Estimates from a network trained on simulations for materials that may not exist (not calculations)

ML-r2SCAN predicts that Y<sub>2</sub>B<sub>2</sub>Mo<sub>2</sub>IrRh<sub>4</sub> [Pmm2] has a predicted electronic band gap of 0.0 eV.
ML-r2SCAN+rVV10 predicts that Ag3AuI2Br4 [I41/amd] has a predicted electronic band gap of 0.1 eV.
ML-r2SCAN+D4 predicts that TiNbSi [P-62m] has a predicted electronic band gap of 0.0 eV.
ML-r2SCAN gives ZrLa<sub>3</sub>Zn<sub>2</sub> [Pmc2<sub>1</sub>] a predicted electronic band gap of 0.0 eV.